{"formula": "GaLa3O6", "sg": "Cmc21, No. 36", "xc": "ML-r²SCAN + SOC", "bandgap (r2SCAN, SOC included) [eV]": 4.44}
{"formula": "CsYSiO4", "sg": "P21/m", "xc": "ML-r²SCAN + SOC", "bandgap (r2SCAN, SOC included) [eV]": 5.23}
{"formula": "C15H17I3O3S", "sg": "P-1", "xc": "ML-r²SCAN + SOC", "bandgap (r2SCAN, SOC included) [eV]": 2.36}
{"formula": "BF5Sr", "sg": "C2/c, No. 15", "xc": "ML-r²SCAN + SOC", "bandgap (r2SCAN, SOC included) [eV]": 7.79}
{"formula": "F5O12Sr5Tl2V3", "sg": "C2/c, No. 15", "xc": "ML-r²SCAN + SOC", "bandgap (r2SCAN, SOC included) [eV]": 2.54}
{"formula": "AlBiO6W", "sg": "P3, No. 143", "xc": "ML-r²SCAN + SOC", "bandgap (r2SCAN, SOC included) [eV]": 2.29}
{"formula": "CaYAgTe3", "sg": "P21/m", "xc": "ML-r²SCAN + SOC", "bandgap (r2SCAN, SOC included) [eV]": 0.69}
{"formula": "InO6SbZr", "sg": "P21/c, No. 14", "xc": "ML-r²SCAN + SOC", "bandgap (r2SCAN, SOC included) [eV]": 3.18}
{"formula": "Ca2K2O6Po", "sg": "C2/m, No. 12", "xc": "ML-r²SCAN + SOC", "bandgap (r2SCAN, SOC included) [eV]": 2.25}
{"formula": "Br6CsLaMg", "sg": "P-31c, No. 163", "xc": "ML-r²SCAN + SOC", "bandgap (r2SCAN, SOC included) [eV]": 4.44}
{"formula": "Fr2NaYH6", "sg": "Fm-3m", "xc": "ML-r²SCAN + SOC", "bandgap (r2SCAN, SOC included) [eV]": 3.17}
{"formula": "H6OSr4", "sg": "P42/nmc, No. 137", "xc": "ML-r²SCAN + SOC", "bandgap (r2SCAN, SOC included) [eV]": 3.61}
{"formula": "AgCsF4Hg", "sg": "I4mm, No. 107", "xc": "ML-r²SCAN + SOC", "bandgap (r2SCAN, SOC included) [eV]": 1.10}
{"formula": "Li2CaCeSe4", "sg": "P2/m", "xc": "ML-r²SCAN + SOC", "bandgap (r2SCAN, SOC included) [eV]": 0.69}
{"formula": "Ca17OsBr2O17", "sg": "P213", "xc": "ML-r²SCAN + SOC", "bandgap (r2SCAN, SOC included) [eV]": 1.94}
{"formula": "B2H2O18P4Rb2Y2", "sg": "P-1, No. 2", "xc": "ML-r²SCAN + SOC", "bandgap (r2SCAN, SOC included) [eV]": 6.28}
{"formula": "Ga2InS4", "sg": "Imm2, No. 44", "xc": "ML-r²SCAN + SOC", "bandgap (r2SCAN, SOC included) [eV]": 2.23}
{"formula": "C4H8Cl4O2Mn", "sg": "P1, No. 1", "xc": "ML-r²SCAN + SOC", "bandgap (r2SCAN, SOC included) [eV]": 3.84}
{"formula": "Cs2Lu2B2TeO10", "sg": "P21/c", "xc": "ML-r²SCAN + SOC", "bandgap (r2SCAN, SOC included) [eV]": 3.57}
{"formula": "Ag2GeIn2Se6", "sg": "Cc, No. 9", "xc": "ML-r²SCAN + SOC", "bandgap (r2SCAN, SOC included) [eV]": 0.86}
{"formula": "BiPO4", "sg": "Pmn21", "xc": "ML-r²SCAN + SOC", "bandgap (r2SCAN, SOC included) [eV]": 3.15}
{"formula": "VO(AsO4)", "sg": "P21/c", "xc": "ML-r²SCAN + SOC", "bandgap (r2SCAN, SOC included) [eV]": 2.55}
{"formula": "Cd4ZnTe5", "sg": "R3m", "xc": "ML-r²SCAN + SOC", "bandgap (r2SCAN, SOC included) [eV]": 0.93}
{"formula": "Fr8K7NaAg16Se16", "sg": "I-4", "xc": "ML-r²SCAN + SOC", "bandgap (r2SCAN, SOC included) [eV]": 1.14}
{"formula": "Al2MgO6Ti", "sg": "P-31m, No. 162", "xc": "ML-r²SCAN + SOC", "bandgap (r2SCAN, SOC included) [eV]": 3.67}
{"formula": "C12H8CuB5Al2", "sg": "P-1", "xc": "ML-r²SCAN + SOC", "bandgap (r2SCAN, SOC included) [eV]": 2.22}
{"formula": "AcITe", "sg": "R-3m, No. 166", "xc": "ML-r²SCAN + SOC", "bandgap (r2SCAN, SOC included) [eV]": 2.26}
{"formula": "Ba2La2O5", "sg": "C2/c", "xc": "ML-r²SCAN + SOC", "bandgap (r2SCAN, SOC included) [eV]": 3.35}
{"formula": "C26H32Y2N6O12", "sg": "P-1, No. 2", "xc": "ML-r²SCAN + SOC", "bandgap (r2SCAN, SOC included) [eV]": 3.33}
{"formula": "BaHS", "sg": "R3m, No. 160", "xc": "ML-r²SCAN + SOC", "bandgap (r2SCAN, SOC included) [eV]": 3.01}
{"formula": "Ba4P2O", "sg": "Cmce", "xc": "ML-r²SCAN + SOC", "bandgap (r2SCAN, SOC included) [eV]": 1.14}
{"formula": "Ge5MoSSe29Y12", "sg": "P1, No. 1", "xc": "ML-r²SCAN + SOC", "bandgap (r2SCAN, SOC included) [eV]": 0.65}